ML-r2SCAN+rVV10 predicts that amorphous Ta29.3B2.9O48.1N19.7 (remark: a learned potential made the glass) has a density ρ of 8.03 g/cm3. ML-r2SCAN predicts that the (20-21) surface of Sc4SbO3 in P63/mmc has a γ_surf of 0.95 J/m². ML-r2SCAN predicts that NH4FrF2 in Pnma has an ε_s of 7.5. ML-DD-r2SCANH with spin-orbit coupling gives Cd8Ni2Se5S5 in #82 an estimated band gap E_g of 1.50 eV.